{"compound": "Mg6TlPd6Rh3", "space_group": "P-3m1", "method": "ML-DFT (r2SCAN)", "formation energy per atom [eV atom⁻¹]": -0.54}
{"compound": "K2VSbS5", "space_group": "P2_1/m", "system": "v_S, in the growth that favours it most", "method": "ML-r2SCAN with HSE06 band edges", "remark": "further charges may be stable", "formation energy (EF = Eg/2) [eV]": 1.02}
{"compound": "Sr2CuPO", "space_group": "P2_1/m", "method": "ML-DFT (r2SCAN)", "incompressibility [GPa]": 66}
{"compound": "K7Cu32InF40(101) surface", "space_group": "P-4", "method": "ML-DFT (r2SCAN)", "surface formation energy [J/m2]": 0.26}
{"compound": "Ge3N4(10-10) contacted by DyH2(111)", "method": "ML-r2SCAN+rVV10 with HSE06 band edges", "remark": "this method failed a lab check; 4f levels left out", "φBn [eV]": 1.40}
{"compound": "C14Li14N12O6Zn", "space_group": "P-1", "method": "ML-r2SCAN+rVV10", "modulus of rigidity [GPa]": 14.9}
{"compound": "HfGaGe2(131) surface", "space_group": "Cmcm", "method": "ML-DFT (r2SCAN)", "work function φ [eV]": 4.30}
{"compound": "Hf3Pb(10-10) surface", "space_group": "P6_3/mmc", "method": "ML-DFT (r2SCAN)", "surface formation energy [J/m2]": 1.29}
{"compound": "SnTa2O7", "space_group": "P1", "method": "ML-hybrid DFT (HSE06)", "static dielectric constant": 29.2}
{"compound": "Li2Zn2GaInAs4", "space_group": "I-42m", "method": "ML-DFT (r2SCAN)", "modulus of rigidity [GPa]": 39.9}
{"compound": "SrCa3Be3Zn9S16", "space_group": "Pnma", "system": "temperature: 300", "method": "ML-r2SCAN+rVV10", "direction-averaged phonon thermal conductivity of the isotopically pure crystal at 300 K from the Boltzmann transport equation with r2SCAN [W/m-K]": 1.71}
{"compound": "MgBr2(0001)/hexagonal CdSe(10-10) heterojunction", "method": "ML-r2SCAN+rVV10 with HSE06 band edges", "VBM of the film relative to the substrate [eV]": -1.85}
{"compound": "Au2TaUS4", "space_group": "P-6m2", "method": "ML-DFT (r2SCAN)", "ωp [eV]": 0.85}
{"compound": "Fm-3m Pt(111) on I4/m Ba2CaWO6(110)", "method": "ML-r2SCAN+rVV10 with HSE06 band edges", "remark": "this method failed a lab check", "φBn [eV]": 1.64}
{"compound": "Ca3PN(110)/SrGd2O4(100) heterojunction, fit 2", "method": "ML-r2SCAN+rVV10 with HSE06 band edges", "remark": "4f levels left out", "VBM of the film relative to the substrate [eV]": 3.21}
{"compound": "non-crystalline gallium-arsenic-tellurium-selenium (8 at.% Ga, 9 at.% As, 24 at.% Te and 59 at.% Se)", "method": "ML-r2SCAN+D3", "remark": "a learned potential made the glass", "formation energy [eV atom⁻¹]": -0.06}